ML estimates for materials that may not exist (not simulated directly).

Within ML-r2SCAN, TiAl$_2$P$_4$Se$_2$O$_{19}$ in P-1 is found to have a vibrational free energy F$_{vib}$ at T = 1000 K of -144 meV/atom. Within ML-HSE06+SOC, the Ge–InAlP (31.25% In) heterointerface, pseudomorphic on GaAs(001) is found to have a predicted band gap E$_g$ of the first layer of 0.73 eV. La$_2$YSi$_2$ in P4/mbm was studied in ML-r2SCAN, where its C$_{66}$ equals 46.7 GPa. Within ML-r2SCAN+rVV10, K$_3$SiTe$_3$ in P1 is found to have an elastic modulus (E) of 22.3 GPa. Ba(O$_2$)F in Cm (T = 300 K) was studied in ML-r2SCAN, where its upper cut-off frequency enclosing 50% of the integrated spectral thermal conductivity κ(ω) equals 45.0 cm^-1. TeO(PO$_4$) in P2$_1$2$_1$2$_1$ was studied in ML-r2SCAN+U, where its maximum phonon wavenumber equals 1210 cm^-1. Within ML-r2SCAN, ScPt$_7$Ge$_2$ in I4/mmm (remark: probably metallic, and in good metals electrons carry most of the heat) is found to have a minimum lattice thermal conductivity of 0.731 W/(m·K). FeRuSn$_4$ in R32 was studied in ML-r2SCAN, where its elastic modulus (E) equals 113 GPa. the rhombohedral KLaTe$_2$(10-11)/monoclinic Ga$_2$Se$_3$(010) heterointerface was studied in ML-r2SCAN+rVV10 with HSE06 band edges, where its conduction-band edge of the film above that of the substrate equals 0.08 eV. Within ML-r2SCAN, Ir$_3$Sn$_4$Bi in P-3m1 is found to have a minimum unscreened plasma energy over polarizations of 3.25 eV. Within ML-r2SCAN+U, Fe$_2$V$_5$O$_{15}$ in Pc is found to have a ΔE to next VB (same spin) of 0.050 eV. Ta$_2$MoO$_7$ in C2/c was studied in ML-r2SCAN, where its magnetic energy difference ΔE = E$_{other}$ − E$_{FM}$ (lowest-energy other order) equals -2 meV per magnetic atom. Within ML-r2SCAN, KLa$_2$AlRh$_2$C$_2$O$_{12}$ in P-1 is found to have a density of states effective mass for electrons of 5.4 m_e. Within ML-r2SCAN+rVV10, Ba$_2$CaGa$_3$SnBi$_3$ in P-62m is found to have an optical reflectivity R at 633 nm of 50.9 %. CaMo4C4 in I4/m was studied in ML-r2SCAN, where its √⟨v_F²⟩ equals 3.77 ×10⁵ m/s. Sc$_3$VNi$_{12}$ in P4/mmm was studied in ML-r2SCAN, where its transport spin polarization P$_t$ equals -5 %.